Task: estimate the ML-r2SCAN with HSE06 band edges result for nitrogen incorporated on the oxygen sublattice (NO) in CaGeO3 [P-1, triclinic] (growth conditions giving the lowest defect formation energy) (remark: further charges may be stable).
Answer: defect formation energy E^f for a mid-gap Fermi level 2.58 eV